{"compound": "HfCuSi", "space_group": "Pca21", "method": "ML-r2SCAN", "permittivity at 633 nm (ε2)": 20}
{"compound": "RhCu5Au2", "space_group": "I4/mmm", "method": "ML-r2SCAN", "permittivity at 633 nm (ε2)": 20}
{"compound": "Mg2CaPt3", "space_group": "P-3m1", "method": "ML-r2SCAN", "permittivity at 633 nm (ε2)": 14}
{"compound": "YAlInCu3Rh2", "space_group": "P1", "method": "ML-r2SCAN", "permittivity at 633 nm (ε2)": 15}
{"compound": "Zr2GeP3Rh14", "space_group": "P3m1", "method": "ML-r2SCAN", "permittivity at 633 nm (ε2)": 28}
{"compound": "InSb4Rh2", "space_group": "P42/mnm", "method": "ML-r2SCAN", "permittivity at 633 nm (ε2)": 29}
{"compound": "LaScGe2", "space_group": "P4/mmm", "method": "ML-r2SCAN", "permittivity at 633 nm (ε2)": 18}
{"compound": "Ba2Rh3GeSn4", "space_group": "P-4m2", "method": "ML-r2SCAN", "permittivity at 633 nm (ε2)": 13}
{"compound": "Zr2Cr3Fe", "space_group": "R-3m", "method": "ML-r2SCAN", "permittivity at 633 nm (ε2)": 29}
{"compound": "SrBeSi", "space_group": "P4/mmm", "method": "ML-r2SCAN", "permittivity at 633 nm (ε2)": 13}
{"compound": "AuY2Hf", "space_group": "P4/mmm", "method": "ML-r2SCAN", "permittivity at 633 nm (ε2)": 16}
{"compound": "La3In2GaAsPb", "space_group": "Cmcm", "method": "ML-r2SCAN", "permittivity at 633 nm (ε2)": 17}
{"compound": "TaMoRhPt", "space_group": "Pmmm", "method": "ML-r2SCAN", "permittivity at 633 nm (ε2)": 37}
{"compound": "Sr2Ag5TeMoPd5", "space_group": "C2/m", "method": "ML-r2SCAN", "permittivity at 633 nm (ε2)": 18}
{"compound": "ScHfSb2", "space_group": "R-3m", "method": "ML-r2SCAN+rVV10", "permittivity at 633 nm (ε2)": 12}
{"compound": "TmIn7Cu", "space_group": "P41212", "method": "ML-r2SCAN", "permittivity at 633 nm (ε2)": 25}
{"compound": "MnRh6In5", "space_group": "Cmmm", "method": "ML-r2SCAN", "permittivity at 633 nm (ε2)": 19}
{"compound": "Ir3Ru2Ge7", "space_group": "Cmmm", "method": "ML-r2SCAN", "permittivity at 633 nm (ε2)": 14}
{"compound": "Ag6AuZn5", "space_group": "Immm", "method": "ML-r2SCAN", "permittivity at 633 nm (ε2)": 6}
{"compound": "In4Ru2ZnTa", "space_group": "R-3m", "method": "ML-r2SCAN", "permittivity at 633 nm (ε2)": 20}
{"compound": "Mg8N5", "space_group": "P-4m2", "method": "ML-r2SCAN", "permittivity at 633 nm (ε2)": 2}
{"compound": "SrScBi", "space_group": "I4/mmm", "method": "ML-r2SCAN+rVV10", "permittivity at 633 nm (ε2)": 6}
{"compound": "La6CoIr2Pd", "space_group": "R3", "method": "ML-r2SCAN", "permittivity at 633 nm (ε2)": 17}
{"compound": "Y2Ru4P3", "space_group": "I-4m2", "method": "ML-r2SCAN", "permittivity at 633 nm (ε2)": 21}